Estimates for ideal, clean interfaces

Compound & Functional & Remark & Work of separation [J m⁻²] \\
\hline
RhTe (10-10) [P6_3/mmc]/InGaP2 (100) [P-4m2] [zincblende (110)] interface & ML-predicted r2SCAN+rVV10 & this method failed a lab check: work of separation & 1.32 \\
Pmmn RuB2(110) on I4/m Ga2Te5(101) & ML-predicted r2SCAN+rVV10 & this method failed a lab check: work of separation & 1.28 \\
PdSb2 (110) [Pa-3]/Nb5B6 (010) [Cmmm] interface & ML-predicted r2SCAN+rVV10 & - & 3.3 \\
Pnma SrSnO3(001) on F-43m GaN(110) & ML-predicted r2SCAN+rVV10 & - & 2.27 \\
I4/mcm SrS2(001) on Pnnm In4Te3(010) & ML-predicted r2SCAN+rVV10 & - & 0.58 \\
Nb5N6 (0001) [P6_3/mcm]/Ta2N (0001) [P-31m] interface & ML-predicted r2SCAN+rVV10 & - & 2.92 \\
TaP (103) [I4_1md]/BiO2 (111) [C2/c] interface & ML-predicted r2SCAN+rVV10 & this method failed a lab check: work of separation & 3.12 \\
Pd (111) [Fm-3m]/Li2AgSb (110) [F-43m] interface & ML-predicted r2SCAN+rVV10 & this method failed a lab check: work of separation & 2.59 \\
Ir (001)–K2NiF4-type Sr2TiO4 (001) interface & ML-predicted r2SCAN+rVV10 & this method failed a lab check: a work of adhesion's change between two substrates & 1.34 \\
HfSi (001) [Pnma]/Fe2B (001) [I4/mcm] interface & ML-predicted r2SCAN+rVV10 & - & 3.82 \\
Sn (110) [I4_1/amd]/NaInSe2 (01-12) [R-3m] interface & ML-predicted r2SCAN+rVV10 & this method failed a lab check: work of separation & 0.5 \\
ZrMo2O8 (20-1) [C2/c]/Rb2Se3 (110) [Cmc2_1] interface & ML-predicted r2SCAN+rVV10 & - & 0.7 \\
Ir (110) [Fm-3m]/GaAs (111)A [F-43m] interface & ML-predicted r2SCAN+rVV10 & this method failed a lab check: work of separation & 3.26 \\
Nb (110)–SiO2 (100) (rutile type) interface & ML-predicted r2SCAN+rVV10 & this method failed a lab check: a work of adhesion's change between two substrates & 1.26 \\
Ta4AlC3 (0001) [P6_3/mmc]/Tm (10-11) [P6_3/mmc] interface & ML-predicted r2SCAN+rVV10 & - & 3.45 \\
TiSi2 (001) [Cmcm]/Pd2Si (10-10) [P-62m] interface & ML-predicted r2SCAN+rVV10 & - & 3.13 \\
Ti2AlN (10-10) [P6_3/mmc]/V6Si5 (011) [Ibam] interface & ML-predicted r2SCAN+rVV10 & - & 2.36 \\
F-43m ZnSe(110) on P63/mmc AgAlO2(10-10) & ML-predicted r2SCAN+rVV10 & - & 0.63 \\
Zr3GeO8 (101) [I-42m]/BaMg2Sb2 (10-11) [P-3m1] interface & ML-predicted r2SCAN+rVV10 & - & 1.36 \\
Ag (111) [Fm-3m]/TiSi (110) [Pnma] interface & ML-predicted r2SCAN+rVV10 & - & 1.99 \\
ScB2 (11-20) [P6/mmm]/SrMoO4 (001) [I4_1/a] interface & ML-predicted r2SCAN+rVV10 & this method failed a lab check: work of separation & 1.37 \\
TaN (100) [Fm-3m]/YSe (100) [Fm-3m] interface & ML-predicted r2SCAN+rVV10 & - & 1.22 \\
Sb2Te (0001) [P-3m1]/TaSi2 (0001) [P6_422] interface & ML-predicted r2SCAN+rVV10 & - & 1.12 \\
CoSn (10-10) [P6/mmm]/CaMoO4 (101) [I4_1/a] interface & ML-predicted r2SCAN+rVV10 & this method failed a lab check: work of separation & 0.94 \\